# Estimates from a network trained on simulations (not simulated directly)

Calculations on the junction between Ga0.5Al0.5Sb and In0.9375Ga0.0625As0.8125Sb0.1875 on a (001) InAs substrate with ML-HSE06 with spin–orbit coupling (remark: this method failed a lab check) yield an electron barrier from the first layer into the second of -1.3 eV.
Calculations on the junction between Al0.1875In0.8125P and Zn0.5Mg0.5S0.1875Se0.8125 on a (001) In0.3125Al0.6875As substrate with ML-HSE06 with spin–orbit coupling (remark: this method failed a lab check) yield an electron barrier from the first layer into the second of 0.2 eV.